Within ML-r2SCAN, KO₆Rb₄Re in C2/m is found to have a hole mass of 9.4 m_0.